Crystal & Space group & System & Functional & Electron affinity [eV] \\
\hline
(101)-oriented tetragonal Cl$_4$Th surface & #141 & from the bulk band edges & ML-r2SCAN+rVV10 & 3.83 \\
Cu2MgGeTe4 & I-42m & (102) surface, from the bulk band edges & ML-r2SCAN+rVV10 & 4.84 \\